Values estimated by a neural network for materials that may not exist

MgSc7InGaB3 in C2/m | ML-r2SCAN | hydrostatic bulk modulus 77 GPa